Estimates, from a fitted model

# ML-estimated forbidden gap [eV]; ML-estimated characteristic Debye temperature [K]
In4Si0.3Sn2.7O12 (R-3, #148) = 3.56 430
AsSeBr0.1I0.9 = 1.76 147
Tb0.66Dy0.34VO4 (I41/amd) = 3.53 413
Y0.9Er0.1PO4 = 8.37 550
BiI0.7Br0.3O = 1.80 153
KSbS1.8Br0.2O8 = 4.21 295
NaPGe = 1.25 353
Tl1.76K0.24O = 1.33 125
CaMg2H8Os = 2.81 484
Ba3Ga2O5H2 = 4.00 291
CrTe2O6 = 2.63 306
EuCu1.4Ag0.6SnSe4 = 1.54 191
Rb0.95H0.05NbGe3O9 = 4.08 383
Fe4Ti(SeO)4 = 0.52 306
B3GaS6 = 2.99 304
NaTlS2 (Fm-3m, #225) = 2.07 190
BiIrS4 = 0.95 234
Rb2CsBCl6 = 6.04 146
NbGaZn2O6 (I4/m) = 3.74 472
Os0.8Fe0.2P4 (P-1) = 0.39 566
Zn2AsN3 (P63mc) = 2.83 544
CsH0.33F0.67 = 5.43 141
ErPd0.384Ni0.576Sb = 0.09 294
Al6P2Ti5O22 = 3.90 621